Machine-learning estimates, not calculations

Within surrogate HSE06, a complex of Fe on the Zr site and Hf in place of one Zr atom in monoclinic ZrO2 is found to have a binding energy evaluated at mid-gap of -0.01 eV. Within ML-predicted HSE06, the 1NN complex of a single Be interstitial with one Li atom in an interstitial position in monoclinic HfO2 is found to have a binding energy in the neutral charge state of 0.47 eV.